Rough figures, taken from calculations and perturbed at random

[approximate hybrid DFT (HSE06)] α-Al₂O₃ in R3̄c, #167, Ge_Al–N_O complex: Eb (positive means attraction) for Ge_Al⁺ + N_O⁰ -> (Ge_Al-N_O)⁺ = -0.56 eV
[approximate hybrid DFT (HSE06)] InGaZnO₄ in P2/m, #10, Sn_Ga–Fᵢ complex, alloy in an ordered configuration (remark: F_i can rearrange into a lower defect): Eb (positive means attraction) for EF at the CBM = 1.07 eV
[approximate hybrid DFT (HSE06)] bixbyite In₂O₃, Zn_In–Zr_In complex: Eb (positive means attraction) for Zn_In⁻ + Zr_In⁺ -> (Zn_In-Zr_In)⁰ = 0.78 eV
[approximate hybrid DFT (HSE06)] ferroelectric orthorhombic HfO₂, Si_Hf–Ti_Hf complex: Eb (positive means attraction) for Si_Hf²⁻ + Ti_Hf⁻ -> (Si_Hf-Ti_Hf)³⁻ = -0.02 eV
[approximate hybrid DFT (HSE06)] diamond-cubic Ge in Fd-3m, Al on Ge's site next to In on Ge's site: Eb (positive means attraction) for neutral defects = -0.3 eV
[approximate hybrid DFT (HSE06)] beta-Ga2O3 in C2/m, N on O's site next to Si on Ga's site: Eb (positive means attraction) for N_O⁰ + Si_Ga⁺ -> (N_O-Si_Ga)⁺ = 0.04 eV
[approximate hybrid DFT (HSE06)] ZnO, Al_Zn–Si_Zn complex: Eb (positive means attraction) for EF at the VBM = -1.37 eV
[approximate hybrid DFT (HSE06)] AlN, Zr_Al–V_Al complex (remark: v_Al can rearrange into a lower defect): Eb (positive means attraction) for Zr_Al⁺ + V_Al⁰ -> (Zr_Al-V_Al)⁺ = 0.74 eV
[approximate hybrid DFT (HSE06)] HfSiO₄ in I4₁/amd, #141, V_O–V_Si complex (remark: the host may rearrange around v_O–v_Si(+1); v_O–v_Si can rearrange into a lower defect; v_Si can rearrange into a lower defect): Eb (positive means attraction) for V_O²⁺ + V_Si⁻ -> (V_O-V_Si)⁺ = 4.33 eV
[approximate hybrid DFT (HSE06)] Si, As_Si–Te_Si complex: Eb (positive means attraction) for As_Si⁺ + Te_Si⁺ -> (As_Si-Te_Si)²⁺ = -0.24 eV
[approximate hybrid DFT (HSE06)] rutile GeO₂, Sb_Ge–V_O complex: Eb (positive means attraction) for Sb_Ge⁺ + V_O⁰ -> (Sb_Ge-V_O)⁺ = 1.6 eV
[approximate hybrid DFT (HSE06)] 2H-MoS2 in P63/mmc, O on S's site next to a vacancy of Mo: Eb (positive means attraction) for EF at midgap = 0.34 eV
[approximate hybrid DFT (HSE06)] wurtzite GaN in P63mc, Cd on Ga's site next to Li on Ga's site: Eb (positive means attraction) for Cd_Ga⁻ + Li_Ga²⁻ -> (Cd_Ga-Li_Ga)³⁻ = -0.72 eV
[approximate hybrid DFT (HSE06)] ordered Hf₀.₅Zr₀.₅O₂ in Pc, #7, La_Zr–Ti_Hf complex, alloy in an ordered configuration: Eb (positive means attraction) for La_Zr⁻ + Ti_Hf²⁻ -> (La_Zr-Ti_Hf)³⁻ = 0.03 eV
[approximate hybrid DFT (HSE06)] 4H-SiC, Ge_Si–Mg_Si complex: Eb (positive means attraction) for Ge_Si⁰ + Mg_Si⁻ -> (Ge_Si-Mg_Si)⁻ = -0.1 eV
[approximate hybrid DFT (HSE06)] anatase (TiO₂), Nb_Ti–Y_Ti complex: Eb (positive means attraction) for Nb_Ti⁺ + Y_Ti⁰ -> (Nb_Ti-Y_Ti)⁺ = 0.1 eV
[approximate hybrid DFT (HSE06)] zinc-blende ZnS, Ag_Zn–Cl_S complex: Eb (positive means attraction) for EF at the VBM = 0.47 eV
[approximate hybrid DFT (HSE06)] C in Fd-3m, interstitial C next to interstitial H: Eb (positive means attraction) for neutral defects = 3.73 eV
[approximate hybrid DFT (HSE06)] h-BN in P6₃/mmc, #194, Mg_B–Hᵢ complex: Eb (positive means attraction) for Mg_B⁻ + Hᵢ⁺ -> (Mg_B-Hᵢ)⁰ = 3.87 eV
[approximate hybrid DFT (HSE06)] GaAs, Cu_Ga–Se_As complex: Eb (positive means attraction) for EF at midgap = 0.87 eV
[approximate hybrid DFT (HSE06)] quartz (SiO₂) in P3₂21, #154, Al_Si–Zr_Si complex: Eb (positive means attraction) for neutral defects = 0.74 eV
[approximate hybrid DFT (HSE06)] 2H-WS₂, Ta_W–Hᵢ complex: Eb (positive means attraction) for neutral defects = 1.93 eV
[approximate hybrid DFT (HSE06)] AlAs, Si_Al–V_Al complex (remark: Si_Al–v_Al can rearrange into a lower defect; v_Al can rearrange into a lower defect): Eb (positive means attraction) for Si_Al⁺ + V_Al⁻ -> (Si_Al-V_Al)⁰ = 0.71 eV
[approximate hybrid DFT (HSE06)] MgO in Fm-3m, Na on Mg's site next to a vacancy of Mg: Eb (positive means attraction) for neutral defects = 0.39 eV
[approximate hybrid DFT (HSE06)] fluorite CaF₂, La_Ca–Hᵢ complex (remark: the host may rearrange around La_Ca–H_i(-2); the host may rearrange around La_Ca(-1)): Eb (positive means attraction) for La_Ca⁻ + Hᵢ⁻ -> (La_Ca-Hᵢ)²⁻ = -0.01 eV
[approximate hybrid DFT (HSE06)] CdTe, Ga_Cd–Hᵢ complex: Eb (positive means attraction) for Ga_Cd⁺ + Hᵢ⁺ -> (Ga_Cd-Hᵢ)²⁺ = -0.84 eV
[approximate hybrid DFT (HSE06)] β-Si₃N₄, C_N–Ti_Si complex: Eb (positive means attraction) for C_N⁻ + Ti_Si⁰ -> (C_N-Ti_Si)⁻ = -0.34 eV
[approximate hybrid DFT (HSE06)] A-type La₂O₃, Hf_La–Sr_La complex (remark: the host may rearrange around Sr_La(+1)): Eb (positive means attraction) for Fermi level at the host's own trapped hole's level = 0.46 eV
[approximate hybrid DFT (HSE06)] monoclinic ZrO₂, Ti_Zr–V_Zr complex (remark: some electrons of Ti_Zr–v_Zr(-5) may be the host's own; Ti_Zr–v_Zr(-5) may not be converged; Ti_Zr–v_Zr can rearrange into a lower defect; v_Zr can rearrange into a lower defect): Eb (positive means attraction) for Ti_Zr⁻ + V_Zr⁴⁻ -> (Ti_Zr-V_Zr)⁵⁻ = -0.62 eV
[approximate hybrid DFT (HSE06)] sinoite (Si₂N₂O), C_N–V_N complex (remark: C_N–v_N(0) can rearrange into a lower defect; C_N–v_N can rearrange into a lower defect; v_N can rearrange into a lower defect): Eb (positive means attraction) for C_N⁻ + V_N⁺ -> (C_N-V_N)⁰ = 1.5 eV
[approximate hybrid DFT (HSE06)] c-BAs, As_B–C_As complex (remark: As_B–C_As(0) can rearrange into a lower defect; As_B–C_As can rearrange into a lower defect): Eb (positive means attraction) for As_B⁺ + C_As⁻ -> (As_B-C_As)⁰ = 1.91 eV
[approximate hybrid DFT (HSE06)] ZnTe, V_Te–V_Zn complex (remark: v_Te can rearrange into a lower defect): Eb (positive means attraction) for EF at the VBM = 0.97 eV